Values estimated by a neural network for real and hypothetical materials

Within ML-r2SCAN+rVV10, Zr(0001)/single-layer BiOBr is found to have an unrelaxed W_sep of 1.59 J/m^2.

Within ML-r2SCAN+rVV10 with HSE06 band edges, a hexagonal Ti2GaN(0001) contact on tetragonal AlInP2(112) [zincblende (110)] (remark: this method failed a lab check) is found to have an electron injection barrier of 0.70 eV.

Within ML-r2SCAN+rVV10, a CuZn(110)/orthorhombic perovskite-structured LaInO3(100) stack (remark: this method failed a lab check) is found to have a W_sep of 1.32 J/m^2.

Within ML-r2SCAN+rVV10, orthorhombic As4 Na7 Nb1 [Pmn21] is found to have a ΔHf of -0.61 eV atom⁻¹.

Pm-3m SmRh(110) on Fm-3m Ir(111) was studied in ML-r2SCAN+rVV10 (remark: this method failed a lab check), where its W_sep equals 3.99 J/m^2.

Within ML-HSE06 hybrid DFT, a Sr atom occupying an Y lattice site in cubic F8 Ta1 Y1 [Pm-3m] (remark: further charges may be stable) is found to have a (+/0) charge transition level above the VBM of 0.39 eV.

a tetragonal NbAs(101) contact on orthorhombic AlInN2(010) [wurtzite (10-10)], fit 4 was studied in ML-r2SCAN+rVV10 with HSE06 band edges (remark: this method failed a lab check), where its electron injection barrier equals 0.40 eV.

orthorhombic Cu1 Ni2 O3 [Immm] was studied in ML-r2SCAN+U, where its incompressibility equals 195 GPa.

Within ML-r2SCAN+rVV10 with HSE06 band edges, a tetragonal InGaSb2(100) [zincblende (110)]/cubic MgS(100) heterostructure is found to have an Ev(InGaSb2) - Ev(MgS) of 1.59 eV.

amorphous Al62Cr31Hf7 oxide was studied in ML-r2SCAN+rVV10 (remark: a learned potential made the glass), where its elastic modulus (E) equals 119 GPa.

Within ML-HSE06 hybrid DFT, rhombohedral F6 Mn1 Sn1 [R-3] is found to have a predicted bandgap of 4.03 eV.

Within ML-r2SCAN with HSE06 band edges, an Y atom occupying a Ba lattice site in cubic Ba1 Ge1 O3 [Pm-3m] (remark: further charges may be stable) is found to have a (+/0) charge transition level above the VBM of 1.75 eV.